Estimates, from a fitted model

For each compound: ML-estimated band gap [eV]; ML-estimated formation energy [eV/atom]; ML-estimated room-temperature thermal conductivity [W/mK]
SbBrO is 3.0 -1.13 1.5
Hg$_2$YTaO$_6$ is 3.1 -2.30 1.6
K$_2$S$_3$Zn$_2$ (#15) is 3.7 -1.24 1.7
Tm$_2$Te$_2$Se is 1.2 -1.69 1.5
SrEu$_2$CuO$_5$ is 2.0 -2.79 3.7
InSb$_2$S$_2$ is 1.0 -0.38 1.1
Ba$_2$Ca$_{1.95}$Pb$_{0.05}$Bi$_2$S is 0.58 -1.39 0.78
Tb$_{1.92}$Nd$_{0.08}$O$_3$ is 4.6 -3.84 4.6